Neural-network predictions for materials that may not exist:

Compound  Space group  Method  Result
Y$_2$Co$_6$H$_5$Pd  P4/nmm  ML-DFT-r2SCAN  rigidity modulus 61 GPa
TeAs5S3O6  R3  ML-r2SCAN+rVV10  formation energy per atom -0.69 eV/atom